crystal  space group  method  mean phonon frequency [cm-1]
LaBiSe3  Pnma  ML-r2SCAN  109
KCuAsO₄  No. 64  ML-r2SCAN  348
AgAlGeTe₄  No. 82  ML-r²SCAN+rVV10  135
Zr₁₈V₈SeS  No. 51  ML-r2SCAN  154
Mg₅Te₄S  No. 156  ML-r²SCAN+rVV10  173
Ba-Sr-Zn compound BaSrZn₁₀  No. 47  ML-r2SCAN  116
Mg₃AgSb₃ (magnesium silver antimonide)  No. 4  ML-r²SCAN+rVV10  139
Li₂AlIn₂Te₄Se  No. 15  ML-r²SCAN+rVV10  150
AgRh₂S₃ (silver rhodium sulfide)  No. 164  ML-r2SCAN  223
Sr2YAgS4  P2/m  ML-r2SCAN  156
SiHKN₄O  No. 14  ML-r²SCAN+rVV10  711
Gd₅Rh₅Se₆O₉  No. 62  ML-r2SCAN  255
PtB₄O₇  No. 31  ML-r2SCAN  676
BaS₂O₆F₂  No. 164  ML-r2SCAN  469
Co₃Al₃Si₄ (cobalt aluminum silicide)  No. 229  ML-r2SCAN  272
CoPt  P4/mmm  ML-r2SCAN  149